Machine-learning estimates, not calculations

## CuAu-I ordered InGaAs2, F on As's site next to interstitial C, an ordered alloy
surrogate HSE06 results
fixed-charge binding energy for F_As(0) + C_i(0) → F_As–C_i(0): 1.49 eV

## β-Si3N4, Lu substituting for Si as a nearest neighbour of the C_Si substitutional defect
surrogate HSE06 results
binding energy of the -3 complex: 0.26 eV